# ML estimates (not calculations)

Formula & Space group & Case & Theory & Remark & Result \\
\hline
amorphous Zn56W27As11In6 oxide & - & - & ML-r2SCAN+rVV10 & a learned potential made the glass & Young modulus 62 GPa \\
GaP(001)–ScNiGa₂ interface & - & - & ML-DFT (r2SCAN) & - & interface energy E_int 0.51 J m-2 \\
monolayer antimonene on Fe(110) & - & - & ML-r2SCAN+rVV10 with HSE06 band edges & this method failed a lab check & n-type Schottky barrier 0.81 eV \\
Hg0.125Zn0.6875Cd0.1875S0.3125Se0.6875/GaAs on In0.25Al0.75As(001) & - & - & ML-HSE06 with spin–orbit coupling & this method failed a lab check & band offset CBM(GaAs) − CBM(Hg₀.₁₂₅Zn₀.₆₈₇₅Cd₀.₁₈₇₅S₀.₃₁₂₅Se₀.₆₈₇₅) 0.14 eV \\
Mg2RhCuIn2 & P42/nnm & (110) surface & ML-DFT (LDA) & - & surface energy σ 1.09 J m-2 \\
Li8OTe3 & I4/mmm & - & ML-hybrid DFT (HSE06) & - & estimated bandgap energy 3.42 eV \\
IrCsSe₂(0 1 0) surface & C2/c & - & an ML model of the study of adsorption in HSE06+D4 (starting from r2SCAN+rVV10's structures) & - & energy change on hydrogen adsorption using the HSE06 hybrid functional with Grimme's D4 dispersion 0.73 eV \\
amorphous boron tungsten oxynitride (W/(B+W) = 0.13, N/(N+O) = 0.41) & - & - & ML-r2SCAN+rVV10 & a learned potential made the glass & E_form -1.76 eV/atom \\